Estimated by a model fitted to DFT

* tetragonal CoPt (001)/rhombohedral thallium bismuth telluride (01-12) junction: ML-estimated r2SCAN+rVV10 (remark: this method failed a lab check: work of separation) work of separation per unit area 2.22 J m-2
* P6/mmm ThIr5(11-21) on Fd-3m C(111): ML-estimated r2SCAN+rVV10 (remark: this method failed a lab check: work of separation) work of separation per unit area 4.75 J m-2
* C40 tantalum digermanide (10-11)/hexagonal cobalt (10-10) junction: ML-estimated r2SCAN+rVV10 work of separation per unit area 3.52 J m-2
* Mg(0001) on WB(110) (α-MoB structure): ML-estimated r2SCAN+rVV10 (remark: this method has passed no lab check, and failed one on pairs that react) interface separation energy 2.45 J m-2
* triclinic Bi4O7 (010)/orthorhombic potassium triselenide (110) junction: ML-estimated r2SCAN+rVV10 work of separation per unit area 0.75 J m-2
* cerium (111) bonded to vanadium nitride (001): ML-estimated r2SCAN+rVV10 (remark: this method has passed no lab check, and failed one on pairs that react) interface separation energy 2.65 J m-2
* orthorhombic perovskite SRO (010)/trigonal strontium metaantimonate (10-12) junction: ML-estimated r2SCAN+rVV10 (remark: this method failed a lab check: work of separation) work of separation per unit area 1.82 J m-2
* orthorhombic antimony selenide (100)/rhombohedral NaErS2 (10-14) junction: ML-estimated r2SCAN+rVV10 work of separation per unit area 0.29 J m-2
* Pnma SnS(100) on F-43m CuBr(110): ML-estimated r2SCAN+rVV10 work of separation per unit area 0.26 J m-2
* rhombohedral LiPb (10-11)/cubic TiIr3 (110) junction: ML-estimated r2SCAN+rVV10 work of separation per unit area 3.09 J m-2
* hexagonal scandium diboride (11-20)/monoclinic hafnium tritelluride (001) junction: ML-estimated r2SCAN+rVV10 work of separation per unit area 1.15 J m-2
* gallium (010) bonded to potassium tantalate (110): ML-estimated r2SCAN+rVV10 (remark: this method failed a lab check: a work of adhesion's change between two substrates) interface separation energy 0.76 J m-2
* orthorhombic Cu2SnTe3 (101)/monoclinic niobium ditelluride (20-1) junction: ML-estimated r2SCAN+rVV10 work of separation per unit area 0.45 J m-2
* hexagonal niobium gallium carbide (10-10)/tetragonal lutetium orthovanadate (100) junction: ML-estimated r2SCAN+rVV10 (remark: this method failed a lab check: work of separation) work of separation per unit area 0.85 J m-2
* γ-Sr2GeSe4 (010)/stannite Cu2CdGeTe4 (110) junction: ML-estimated r2SCAN+rVV10 work of separation per unit area 0.57 J m-2
* Cmcm TaB(111) on Pnnm RuSb2(110): ML-estimated r2SCAN+rVV10 (remark: this method failed a lab check: work of separation) work of separation per unit area 2.06 J m-2
* FeB-type zirconium monogermanide (001)/CsCl-type NdCd (110) junction: ML-estimated r2SCAN+rVV10 work of separation per unit area 2.06 J m-2
* tetragonal copper cadmium germanium selenide (001)/orthorhombic strontium pyroniobate (010) junction: ML-estimated r2SCAN+rVV10 work of separation per unit area 0.46 J m-2
* skutterudite iridium triarsenide (100)/rock-salt magnesium oxide (100) junction: ML-estimated r2SCAN+rVV10 work of separation per unit area 0.41 J m-2
* P4/mmm TaRu(111) on F-43m LiAlSi(100): ML-estimated r2SCAN+rVV10 (remark: this method failed a lab check: work of separation) work of separation per unit area 4.07 J m-2
* I4/mmm In(101) on F-43m BeS(111)B: ML-estimated r2SCAN+rVV10 (remark: this method failed a lab check: work of separation) work of separation per unit area 0.59 J m-2
* monoclinic hafnium oxide (10-1)/cubic lithium chloride (100) junction: ML-estimated r2SCAN+rVV10 work of separation per unit area 0.62 J m-2
* hexagonal samarium (0001)/tetragonal cobalt distannide (100) junction: ML-estimated r2SCAN+rVV10 work of separation per unit area 2.47 J m-2
* hexagonal holmium (10-11)/hexagonal YGa2 (10-11) junction: ML-estimated r2SCAN+rVV10 work of separation per unit area 2.39 J m-2
* Cmcm BaPd(010) on Pa-3 RuTe2(100): ML-estimated r2SCAN+rVV10 (remark: this method failed a lab check: work of separation) work of separation per unit area 1.42 J m-2
* orthorhombic SrSn (010)/hexagonal BaAgP (0001) junction: ML-estimated r2SCAN+rVV10 (remark: this method failed a lab check: work of separation) work of separation per unit area 0.46 J m-2
* hexagonal LaZn5 (10-10)/tetragonal lead titanate (100) junction: ML-estimated r2SCAN+rVV10 (remark: this method failed a lab check: work of separation) work of separation per unit area 2.2 J m-2
* orthorhombic barium germanate (001)/β-NaN3 (01-12) junction: ML-estimated r2SCAN+rVV10 work of separation per unit area 0.54 J m-2
* cobalt aluminide (110) bonded to rutile-type germanium dioxide (100): ML-estimated r2SCAN+rVV10 (remark: this method failed a lab check: a work of adhesion's change between two substrates) interface separation energy 1.58 J m-2
* AlB2-type yttrium disilicide (10-11)/orthorhombic perovskite SRO (100) junction: ML-estimated r2SCAN+rVV10 work of separation per unit area 2.18 J m-2
* hexagonal technetium (0001)/tetragonal copper zinc germanium selenide (101) junction: ML-estimated r2SCAN+rVV10 (remark: this method failed a lab check: work of separation) work of separation per unit area 2.58 J m-2
* monoclinic tantalum ditelluride (20-1)/tetragonal CuBSe2 (110) junction: ML-estimated r2SCAN+rVV10 (remark: this method failed a lab check: work of separation) work of separation per unit area 0.29 J m-2